Machine-learning estimates for known or invented materials

[ML-r2SCAN+rVV10] As3K4O16PRb6Tl2 (space group Pmm2), T/K = 300: isotopically pure lattice thermal conductivity = 0.5 W/(m K)
[ML-r2SCAN with HSE06 band edges] PtCoO2 on GaN(0001) (remark: this method failed a lab check): electron barrier = 0.6 eV
[ML-r2SCAN+rVV10] Re(0001)/ScB2(10−11) (remark: this method failed a lab check): work of separation = 4.0 J/m²
[ML-r2SCAN with HSE06 band edges] VPt3 on top of Ga2AsSb(001) (remark: this method failed a lab check): electron barrier = 0.2 eV
[ML-HSE06 + SOC] Si0.625Ge0.3125Sn0.0625/Si0.125Ge0.875 on Ge(001) (remark: this method failed a lab check): electron barrier from the first layer into the second = 0.4 eV
[ML-r2SCAN+rVV10] Bi2O4Sr(0 0 1) surface (space group C2/m): ionization energy = 5.2 eV
[an ML model of an optimally tuned hybrid] BPH (space group P3m1): estimated band gap = 3.3 eV
[ML-r2SCAN with HSE06 band edges] MgAl2O4 (space group Pnma), Be on Al's site (remark: further charges may be stable): transition level above valence band (0/-1) = 1.8 eV